Predictions of a model fitted to DFT for real and hypothetical materials (not simulated directly):

GeSiSb (R-3m, rhombohedral); ML-HSE06; estimated E_g 0.36 eV
C6H14N2O2Lu (P-1, triclinic); ML-HSE06; estimated E_g 5.95 eV
Li6MgBeTe5 (P2_12_12_1, orthorhombic); ML-HSE06; estimated E_g 3.39 eV
In3CuPS4 (P-6m2, hexagonal); ML-HSE06; estimated E_g 0.00 eV
YCuBi2 (P4/nmm); ML-HSE06 with spin-orbit coupling; estimated E_g 0.00 eV
Ba3EuBr8 (I4/mmm, tetragonal); ML-HSE06; estimated E_g 3.53 eV
Tl2Rb3PuO6 (C2/m); ML-HSE06; estimated E_g 2.58 eV
BaSr2O3 (Immm); ML-HSE06; estimated E_g 3.95 eV
EuTi(AsO4)2 (C2, monoclinic); ML-HSE06; estimated E_g 0.76 eV
CsRb2P3Au5 (P1, triclinic); ML-HSE06; estimated E_g 1.18 eV
TlBiO2 (C2/c, monoclinic); ML-HSE06; estimated E_g 2.13 eV
Ag3InF7 (Cm); ML-HSE06; estimated E_g 0.40 eV
CH2N4 (P1, triclinic); ML-HSE06; estimated E_g 5.13 eV
Ca2Nb2O7 (Cmc2_1, orthorhombic); ML-HSE06; estimated E_g 4.39 eV
Cu3RhO6 (R3, rhombohedral); ML-HSE06; estimated E_g 0.89 eV
RbEr2Ag3S5 (Cmcm); ML-HSE06 (remark: 4f levels left out); estimated E_g 2.48 eV
ordered Hg0.2Cd0.8S (I-4m2, tetragonal); ML-GW (G₀W₀@r2SCAN); estimated E_g 1.80 eV
LiYbO2 (P2_1/c, monoclinic); ML-HSE06; estimated E_g 4.59 eV
Cs3RbAg2Te9As8 (Pm, monoclinic); ML-HSE06; estimated E_g 1.27 eV
Sn2RuSe6 (I4/mmm); ML-HSE06; estimated E_g 0.00 eV
Na2Mg3Br8 (C2/m, monoclinic); ML-HSE06; estimated E_g 5.39 eV
P4O6 (Fd-3m, cubic); ML-evGW0; estimated E_g 7.64 eV
Nb3V3Ga4Cu3O24 (C2/m, monoclinic); ML-HSE06; estimated E_g 3.30 eV
KSiScO4 (P1, triclinic); ML-HSE06; estimated E_g 6.22 eV